Rough figures, taken from calculations and perturbed at random.

We report the approximate r2SCAN+rVV10 with HSE06 band edges conduction band offset ΔEc (positive if lower in the substrate) for a Fm-3m CrN(100)/F-43m InP(100) stack as 0.35 eV.
Approximate r2SCAN+rVV10 with HSE06 band edges puts the conduction band offset ΔEc (positive if lower in the substrate) for a P4mm BaTiO3(110)/Fm-3m CdO(100) stack at about 0.57 eV.
System: a Pbca ZnSb(001)/Pmn21 Cu2CdSiS4(010) stack; functional: approximate r2SCAN+rVV10 with HSE06 band edges; conduction band offset ΔEc (positive if lower in the substrate): -0.09 eV.
If approximate r2SCAN+rVV10 with HSE06 band edges is used for an I-42d ZnSnP2(100)/Pm-3m PbTiO3(100) stack, the resulting conduction band offset ΔEc (positive if lower in the substrate) is about -0.98 eV.
Here the conduction band offset ΔEc (positive if lower in the substrate) for a R3m MoS2(0001)/Pm-3m Rb3AuO(110) stack is given by approximate r2SCAN+rVV10 with HSE06 band edges as about 0.11 eV.
In this work, the conduction band offset ΔEc (positive if lower in the substrate) for a P-62m CaAgAs(0001)/R-3m BaNiF6(11-20) stack at the approximate r2SCAN+rVV10 with HSE06 band edges level is 0.3 eV.
Estimated conduction band offset ΔEc (positive if lower in the substrate) for F-43m AlAs(110) on R-3m BaGeF6(11-20) (approximate r2SCAN+rVV10 with HSE06 band edges): about -0.41 eV.
The short answer is that the approximate r2SCAN+rVV10 with HSE06 band edges conduction band offset ΔEc (positive if lower in the substrate) for R-3m GeSb2Te4(0001) on Fdd2 Ag2O3(110) is 0.2 eV.
According to approximate r2SCAN+rVV10 with HSE06 band edges, the conduction band offset ΔEc (positive if lower in the substrate) for a F-43m CdTe(110)/I-42m Cu2HgGeS4(110) stack equals about 0.2 eV.
The approximate r2SCAN+rVV10 with HSE06 band edges value of the conduction band offset ΔEc (positive if lower in the substrate) for a C2/c SrSiO3(10-1)/P-3m1 BaMg2Bi2(0001) stack is 0.1 eV.
